ML-DFT-r2SCAN predicts that Ra6Bi2O11 [P1] has a high-frequency relative permittivity of 4.19.
ML-r2SCAN and HSE06 gives Ni2Pb2SeSO2 [C2] a high-frequency relative permittivity of 8.5.
ML-DFT-r2SCAN predicts that Y2Zn2O5 [Fmm2] has a high-frequency relative permittivity of 4.00.
ML-r2SCAN and r2SCAN+rVV10 gives Ge2H6N4NaO4V [C2/c] a high-frequency relative permittivity of 3.12.
ML-DFT-HSE06 predicts that LaInSnS4 [P21] has a high-frequency relative permittivity of 7.13.
ML-DFT-r2SCAN predicts that Zr16TiBi2O37 [R-3m] has a high-frequency relative permittivity of 5.35.
ML-DFT-HSE06 gives Ba2LuCuSnSe5 [P21/c] a high-frequency relative permittivity of 7.38.
ML-DFT-r2SCAN gives Cd6TeSe5 [Pmm2] a high-frequency relative permittivity of 6.69.